Estimated by a model fitted to DFT

tetragonal GeO2(110)/cubic InAs(110) stack | ML-predicted r2SCAN+rVV10 | ideal work of separation (W_sep): 0.92 J/m2
orthorhombic AlGaN2(100) [wurtzite (11-20)]/rhombohedral IrF3(01-12) stack | ML-predicted r2SCAN+rVV10 | ideal work of separation (W_sep): 2.58 J/m2
tetragonal Zr3Ge(100)/C15 YPt2(100) stack | ML-predicted r2SCAN+rVV10 | ideal work of separation (W_sep): 3.66 J/m2
hexagonal C(0001)/cubic ScNiBi(100) stack | ML-predicted r2SCAN+rVV10 (remark: this method failed a lab check: work of separation) | ideal work of separation (W_sep): 0.55 J/m2
cubic BaO(100)/tetragonal BaMoO4(112) stack | ML-predicted r2SCAN+rVV10 | ideal work of separation (W_sep): 0.6 J/m2
orthorhombic V2MoO8(010)/hexagonal BaAgP(11-20) stack | ML-predicted r2SCAN+rVV10 | ideal work of separation (W_sep): 1.46 J/m2
tetragonal ZrS(001)/tetragonal AgIn5Se8(001) stack | ML-predicted r2SCAN+rVV10 (remark: this method failed a lab check: work of separation) | ideal work of separation (W_sep): 0.44 J/m2
tetragonal CuAu(001)/tetragonal Fe2B(101) stack | ML-predicted r2SCAN+rVV10 | ideal work of separation (W_sep): 3.62 J/m2
hexagonal SrPd5(10-10)/bcc W(100) stack | ML-predicted r2SCAN+rVV10 | ideal work of separation (W_sep): 5.02 J/m2
I4/mcm CuAl2(101) on R-3m Bi2Te3(0001) | ML-predicted r2SCAN+rVV10 (remark: this method failed a lab check: work of separation) | ideal work of separation (W_sep): 0.62 J/m2
cubic NiAl(110)/half-Heusler VFeSb(110) stack | ML-predicted r2SCAN+rVV10 (remark: this method failed a lab check: work of separation) | ideal work of separation (W_sep): 3.59 J/m2
orthorhombic LaGaO3(100)/cubic Dy2O3(110) stack | ML-predicted r2SCAN+rVV10 | ideal work of separation (W_sep): 1.88 J/m2
B27-TiB(210)/ilmenite-type CaSnO3(0001) stack | ML-predicted r2SCAN+rVV10 (remark: this method failed a lab check: work of separation) | ideal work of separation (W_sep): 0.92 J/m2
cubic ZrOS(110)/orthorhombic KO(110) stack | ML-predicted r2SCAN+rVV10 | ideal work of separation (W_sep): 0.94 J/m2
marcasite-type NiSb2(010)/tetragonal ZrS(001) stack | ML-predicted r2SCAN+rVV10 | ideal work of separation (W_sep): 0.59 J/m2
trigonal HfSe2(0001)/tetragonal SnO2(101) stack | ML-predicted r2SCAN+rVV10 | ideal work of separation (W_sep): 0.31 J/m2
antifluorite Rh2P(111)/tetragonal Ti5Se4(110) stack | ML-predicted r2SCAN+rVV10 | ideal work of separation (W_sep): 1.76 J/m2
Pm-3m MgAu(111) on Pmmn Cu3Sn(100) | ML-predicted r2SCAN+rVV10 | ideal work of separation (W_sep): 1.9 J/m2
orthorhombic V3B4(001)/hexagonal LiO(10-10) stack | ML-predicted r2SCAN+rVV10 (remark: this method failed a lab check: work of separation) | ideal work of separation (W_sep): 5.03 J/m2
tetragonal NbTe4(110)/cubic LaN(100) stack | ML-predicted r2SCAN+rVV10 (remark: this method failed a lab check: work of separation) | ideal work of separation (W_sep): 0.78 J/m2
cubic ZrB12(110)/tetragonal CrO2(100) stack | ML-predicted r2SCAN+rVV10 | ideal work of separation (W_sep): 3.07 J/m2
P42/mnm IrO2(110) on Pm-3m LaMg(100) | ML-predicted r2SCAN+rVV10 | ideal work of separation (W_sep): 4.85 J/m2
delafossite PtCoO2(0001)/orthorhombic Zr2Se(010) stack | ML-predicted r2SCAN+rVV10 | ideal work of separation (W_sep): 5.71 J/m2
P-6m2 ZrTe(11-20) on Pnnm RuP2(010) | ML-predicted r2SCAN+rVV10 (remark: this method failed a lab check: work of separation) | ideal work of separation (W_sep): 1.88 J/m2